| compound | symmetry | system | method | remark | result |
|---|---|---|---|---|---|
| monoclinic UTl2CsS4 | P2/m | - | ML-r²SCAN+rVV10 | - | estimated band gap 0.72 eV |
| film of rhombohedral Mo3Te4(10-11) on tetragonal HfO2(001) | - | - | ML-r²SCAN+rVV10 with HSE06 band edges | this method failed a lab check | electron barrier 2.50 eV |
| monoclinic B4SiO8 | C2/m | B_Si–Si_B double antisite, charge: 0 | ML-DFT-r2SCAN | - | energy to exchange two nearby atoms 2.56 eV |
| monoclinic As2Te3(100)/cubic TiN(100) stack | - | - | ML-r²SCAN+rVV10 | this method failed a lab check | work of separation 0.69 J/m² |
| monoclinic K5H3S5O14 | C2/m | O monovacancy | ML-DD-RSH-CAM | further charges may be stable | transition level above valence band (+1/0) 3.64 eV |
| triclinic K2Sb2TeS3(001) slab | P1 | - | ML-DFT-r2SCAN | - | ionization potential 4.96 eV |
| CaMgVAg2F10 | P21/c | - | ML-r²SCAN+U | - | estimated band gap 1.18 eV |
| tetragonal Hg2CuPd2 | I4/mmm | - | ML-DFT-r2SCAN | - | estimated band gap 0.00 eV |
| Rh alloyed with Cd (T = 800 K) | - | - | ML-DFT-r2SCAN | - | free energy of segregation to grain boundaries -0.59 eV |
| cubic Y2O3(110) covered by tetragonal NdOCl(001) | - | - | ML-r²SCAN+rVV10 with HSE06 band edges | 4f levels left out | valence offset (film less substrate) -1.48 eV |
| I222 Ag2BaSnSe4(100) on P63/m Si3N4(10-10) | - | - | ML-r²SCAN+rVV10 with HSE06 band edges | - | valence offset (film less substrate) 2.20 eV |
| monolayer WSe2 on a Zn(10-10) electrode | - | - | ML-r²SCAN+rVV10 with HSE06 band edges | this method failed a lab check | electron barrier 0.88 eV |
| Ti5Mn3Se11 | I4/mmm | (105) surface | ML-r²SCAN+rVV10 | - | work function 4.87 eV |
| tantalum aluminum silicon oxynitride glass (Al/(Ta+Al+Si) = 0.22, Si/(Ta+Al+Si) = 0.2, N/(N+O) = 0.11) | - | - | ML-r²SCAN+rVV10 | a learned potential made the glass | density 6.09 g/cm³ |
| Si1−xGex (x = 0.9375)/Si1−xGex (x = 0.0625) heterojunction on Si0.75Ge0.25(001) | - | - | ML-HSE06 + spin-orbit coupling | this method failed a lab check | electron barrier from the first layer into the second -0.46 eV |
| cubic GaB26As27 | F-43m | - | ML-r²SCAN+rVV10 | - | hole mass 0.36 m_e |